# ML estimates

ML-r2SCAN+rVV10 run on CsS(011) with a BAs(110) overlayer (remark: this method failed a lab check) finished: interface separation energy = 0.3 J m-2
ML-r2SCAN+rVV10 run on tetragonal GeO2(100) with a Ni3Sn4(001) overlayer (remark: this method failed a lab check) finished: interface separation energy = 0.8 J m-2
ML-r2SCAN+rVV10 run on TbPO4(110) with a K2O(111) overlayer (remark: this method failed a lab check) finished: interface separation energy = 0.4 J m-2
ML-r2SCAN+rVV10 run on Co2B(211) with a Sr2PdO3(001) overlayer (remark: this method failed a lab check) finished: interface separation energy = 1.5 J m-2
ML-r2SCAN+rVV10 run on tetragonal GeO2(100) with a LiPd(0001) overlayer (remark: this method failed a lab check) finished: interface separation energy = 2.3 J m-2
ML-r2SCAN+rVV10 run on P4/nmm ThOTe(001) on I4/mmm TiH2(101), fit 2 (remark: this method failed a lab check) finished: interface separation energy = 0.6 J m-2
ML-r2SCAN+rVV10 run on ZnSnP2(101) with an InGaP2(100) [zincblende (110)] overlayer (remark: this method failed a lab check) finished: interface separation energy = 1.1 J m-2
ML-r2SCAN+rVV10 run on LaH2(111) with an IrGe4(0001) overlayer (remark: this method failed a lab check) finished: interface separation energy = 2.1 J m-2